These calculated values have been blurred a little, so none is exact

approximate HSE06 run on ZrO2 (P21/c), interstitial Ru diffusion, monoclinic, charge +4, unpaired electrons: 2 finished: migration barrier (along [1 0 1]) = 2.59 eV
approximate HSE06 run on baddeleyite-type HfO2, substitutional F on the O sublattice next to N on the O site (remark: at or just beyond a band edge in HSE06) finished: E(-1/-2) − E_VBM = 6.11 eV
approximate HSE06 run on diamond cubic Si, complex of substitutional sulfur on the silicon sublattice and interstitial chlorine finished: ε(+1/0) above the valence band maximum = 0.91 eV
approximate HSE06 run on HfZrO4 (Pc), Sc at a Hf site beside Al substituting for Hf, an ordered alloy (remark: the host may rearrange around Al_Hf–Sc_Hf(0)) finished: binding energy with pair and constituents neutral = 1.85 eV
approximate HSE06 run on alpha-quartz SiO2, B on Si's site next to Mg on Si's site finished: 0/-1 level relative to the VBM = 3.23 eV
approximate HSE06 run on α-Al2O3, missing O atom beside a C atom occupying an O site (remark: C_O–v_O(+4) may not be converged) finished: +4/+2 thermodynamic level below the CBM = 6.2 eV
approximate HSE06 run on 4H-SiC, N substituting for C paired with substitutional S on the C sublattice finished: ε(+1/0) measured down from the conduction band edge = 0.21 eV